Machine-learning estimates, not calculations

With ML-r²SCAN+rVV10, we obtain for a cubic ScPd<sub>3</sub>(110)/cubic Mo<sub>3</sub>Si(110) junction an interface separation energy of 4.5 J/m2.
With ML-r²SCAN+rVV10, we obtain for a WC-type MoP(10-10)/orthorhombic MgSiN<sub>2</sub>(010) junction (remark: this method failed a lab check: work of separation) an interface separation energy of 1.14 J/m2.
Calculations on Fm-3m ZrC(100) on P63/mmc Ru(10-10) with ML-r²SCAN+rVV10 yield an interface separation energy of 3.41 J/m2.
Calculations on a cubic Nb<sub>3</sub>Al<sub>2</sub>C(110)/monoclinic HfS<sub>3</sub>(001) junction with ML-r²SCAN+rVV10 (remark: this method failed a lab check: work of separation) yield an interface separation energy of 2 J/m2.